Properties predicted by machine learning for possibly hypothetical materials (not simulated directly).

Within ML-r2SCAN+rVV10 with HSE06 band edges, LaZn5(0001) (P6/mmm)/Cu2CdSnTe4(001) (I-42m) (remark: this method failed a lab check) is found to have an n-SBH of 0.19 eV.
YGa2(0001) (P6/mmm)/CuInTe2(110) (I-42d) was studied in ML-r2SCAN+rVV10 with HSE06 band edges (remark: this method failed a lab check), where its n-SBH equals 0.24 eV.
Within ML-r2SCAN+rVV10 with HSE06 band edges, P4/mmm Sr2Nb5O9(001) on Fm-3m ScN(100) (remark: this method failed a lab check) is found to have an n-SBH of -0.03 eV.
Within ML-r2SCAN+rVV10 with HSE06 band edges, P42/mnm Ti2N(110) on P-62m CaAgP(10-10) (remark: this method failed a lab check) is found to have an n-SBH of -0.04 eV.
Within ML-r2SCAN+rVV10 with HSE06 band edges, Al(111) (Fm-3m)/GdTaO4(010) (P2/c) (remark: this method failed a lab check; 4f levels left out) is found to have an n-SBH of 0.56 eV.
Within ML-r2SCAN+rVV10 with HSE06 band edges, Al(110) (Fm-3m)/LiI(100) (Fm-3m) (remark: this method failed a lab check) is found to have an n-SBH of 2.60 eV.
Within ML-r2SCAN+rVV10 with HSE06 band edges, FeCo(110) (Pm-3m)/BaTiO3(100) (Amm2) (remark: this method failed a lab check) is found to have an n-SBH of 0.41 eV.
CuS2(100) (Pa-3)/Ba3P14(010) (P2_1/c) was studied in ML-r2SCAN+rVV10 with HSE06 band edges (remark: this method failed a lab check), where its n-SBH equals 1.40 eV.
Within ML-r2SCAN+rVV10 with HSE06 band edges, NbSi2(10-11) (P6_222)/ZnIn2Se4(001) (I-4), fit 4 (remark: this method failed a lab check) is found to have an n-SBH of 0.49 eV.
Within ML-r2SCAN+rVV10 with HSE06 band edges, Cmcm YGe3(010) on P3m1 CuScS2(11-20) (remark: this method failed a lab check) is found to have an n-SBH of 0.51 eV.
Within ML-r2SCAN+rVV10 with HSE06 band edges, Pt3Se2(10-11) (R32)/ZrO2(110) (Fm-3m), fit 2 (remark: this method failed a lab check) is found to have an n-SBH of 2.30 eV.
Ir(100) (Fm-3m)/K2HgO2(110) (I4/mmm) was studied in ML-r2SCAN+rVV10 with HSE06 band edges (remark: this method failed a lab check), where its n-SBH equals 0.58 eV.